P-62m Pd2Si(10-10) on Im-3m Cr(100); ML-r2SCAN+rVV10 (remark: this method failed a lab check); work of separation per unit area: 3.29 J m-2
tetragonal Ba₂Nb₅O₉(001) grown on tetragonal Cu₂ZnGeS₄(110); ML-r2SCAN+rVV10 (remark: this method failed a lab check); work of separation per unit area: 1.04 J m-2
Im-3m Mo(100) on Fm-3m ZrO2(111); ML-r2SCAN+rVV10 (remark: this method failed a lab check); work of separation per unit area: 2.03 J m-2
cubic HfRu(110) grown on rhombohedral MoS₂(0001); ML-r2SCAN+rVV10 (remark: this method failed a lab check); work of separation per unit area: 1.73 J m-2